Estimated by a model fitted to DFT

wurtzite AlN, nearest-neighbor pair of a Re_Al substitution and a Cl atom occupying a N site
functional: surrogate HSE06
remark: shallow levels aren't counted
0/-1 level, VBM-referenced: 5.19 eV

β-Ga2O3, W_Ga substitution beside a C_O substitution
functional: surrogate HSE06
remark: shallow levels aren't counted
ε(+1/0) referenced to the valence band edge: 3.15 eV

wurtzite ZnO, nearest-neighbour pair of I on the O sublattice and Nb occupying one Zn site
functional: ML-predicted HSE06
remark: shallow levels aren't counted
position of the +3/+2 level above the VBM: 1.43 eV

beta-Si3N4, nearest-neighbor pair of a Ti atom occupying a Si site and Re replacing a Si atom
functional: ML-predicted HSE06
remark: shallow levels aren't counted
energy of the 0/-1 transition above the valence band top: 3.42 eV

alpha-GaN, F_i-O_i pair
functional: ML-predicted HSE06
remark: shallow levels aren't counted
ε(+1/0) referenced to the valence band edge: 0.78 eV

bulk 2H-WS2, Al_W substitutional defect directly beside substitutional P on the S site
functional: surrogate HSE06
remark: shallow levels aren't counted
transition level above valence band (0/-1): 0.21 eV

HfSiO4 (I41/amd), Ni on Hf's site next to a vacancy of O
functional: ML-estimated HSE06
remark: shallow levels aren't counted
thermodynamic 0/-2 level above the valence band: 4.27 eV

zinc-blende AlAs (F-43m), Cu at a site normally held by Al and one Si atom in place of a host Al atom on neighbouring sites
functional: estimated HSE06
remark: shallow levels aren't counted
+1/0 charge-state transition energy above the VBM: 0.09 eV

bixbyite In2O3 (Ia-3), Cu_In-H_i complex
functional: ML-predicted HSE06
remark: shallow levels aren't counted
transition level above valence band (+1/0): 0.82 eV

3C-SiC, Ge substituting for Si paired with a vacancy on the Si site
functional: ML-estimated HSE06
remark: shallow levels aren't counted
transition level above valence band (0/-1): 1.42 eV

quartz (SiO2) (P3221), nearest-neighbor pair of a vacancy on the Si site and a C atom occupying an O site
functional: ML-estimated HSE06
remark: shallow levels aren't counted
(+1/0) level measured from the valence band maximum: 3.84 eV

theta-Al2O3, nickel substituting for aluminum paired with a phosphorus atom occupying an oxygen site
functional: ML-HSE06
remark: shallow levels aren't counted
E(-1/-2) − E_VBM: 4.02 eV

wurtzite BeO, Co_i interstitial beside a Ca atom occupying a Be site
functional: estimated HSE06
remark: shallow levels aren't counted
-1/-3 charge-state transition energy above the VBM: 9 eV

HfZrO4 (Pc), complex of calcium substituting for zirconium and lanthanum in place of one zirconium atom, an ordered alloy
functional: ML-HSE06
remark: shallow levels aren't counted
ε(-1/-3) above the valence band maximum: 1.47 eV

rock-salt MgO, oxygen vacancy paired with a F_i interstitial
functional: ML-HSE06
remark: shallow levels aren't counted
ε(0/-1) − E_V: 4.61 eV

monoclinic HfO2 (P21/c), complex of substitutional boron on the hafnium sublattice and a niobium atom occupying a hafnium site
functional: surrogate HSE06
remark: shallow levels aren't counted
thermodynamic charge transition level (+1/0) from the valence band: 0.76 eV

α-Ge, C interstitial beside an In atom occupying a Ge site
functional: surrogate HSE06
remark: shallow levels aren't counted
E(0/-1) − E_VBM: 0.46 eV

bixbyite Sc2O3, first-neighbour pair formed by one Ga atom in place of a host O atom and an extra Ni atom between lattice sites
functional: estimated HSE06
remark: shallow levels aren't counted
transition level above valence band (-2/-3): 5.19 eV

diamond cubic Si (Fd-3m), Pd on Si's site next to a vacancy of Si
functional: ML-estimated HSE06
remark: shallow levels aren't counted
-1/-2 charge-state transition energy above the VBM: 0.82 eV

orthorhombic Si2N2O, F substituting for O next to one Li atom in an interstitial position
functional: ML-HSE06
remark: shallow levels aren't counted
thermodynamic +2/0 level above the valence band: 2.69 eV

rutile TiO2 (P42/mnm), complex of In replacing a Ti atom and the Ti vacancy
functional: surrogate HSE06
remark: shallow levels aren't counted
position of the -1/-5 level above the VBM: 1.16 eV

alpha-quartz GeO2, F_O substitutional defect paired with Ta occupying one Ge site at nearest-neighbour distance
functional: ML-HSE06
remark: shallow levels aren't counted
ε(+2/0) − E_V: 3.25 eV

monoclinic ZrO2, single Sr atom replacing Zr paired with Re substituting for Zr at nearest-neighbour distance
functional: ML-estimated HSE06
remark: shallow levels aren't counted
thermodynamic -2/-3 level above the valence band: 5.12 eV

zinc-blende GaP (F-43m), C at a site normally held by Ga immediately neighbouring Zr substituting for Ga
functional: surrogate HSE06
remark: shallow levels aren't counted
0/-1 charge-state transition energy above the VBM: 1.99 eV

cubic BN, 1NN complex of Sn substituting for B with an extra H atom between lattice sites
functional: ML-HSE06
remark: shallow levels aren't counted
(+2/0) level measured from the valence band maximum: 2.75 eV

cubic CeO2, nearest-neighbour pair of a single Sn atom replacing Ce and Sc at a site normally held by Ce
functional: ML-estimated HSE06
remark: shallow levels aren't counted
thermodynamic +2/+1 level above the valence band: 0.65 eV

SiGe, ordered as zinc blende (the real alloy is random), C on Si's site next to N on Si's site
functional: surrogate HSE06
remark: shallow levels aren't counted
position of the +1/0 level above the VBM: 0.27 eV

zinc-blende GaAs, Mo on Ga's site next to Na on Ga's site
functional: estimated HSE06
remark: shallow levels aren't counted
transition level for 0/-1 relative to the VBM: 0.61 eV

cubic CaF2, 1NN complex of Re at a site normally held by Ca with Al on the Ca sublattice
functional: ML-estimated HSE06
remark: shallow levels aren't counted
transition level for -1/-2 relative to the VBM: 8.95 eV

InGaZnO4 (P2/m), selenium atom occupying an oxygen site next to silicon at a gallium site, an ordered alloy
functional: ML-HSE06
remark: shallow levels aren't counted
+2/+1 ionization level above the VBM: 0.53 eV

alpha-SnO, Be_i-H_i complex
functional: estimated HSE06
remark: shallow levels aren't counted
thermodynamic charge transition level (+3/+2) from the valence band: 0.51 eV

diamond, B on C's site next to interstitial Cl
functional: ML-estimated HSE06
remark: shallow levels aren't counted
transition level above valence band (+1/0): 0.03 eV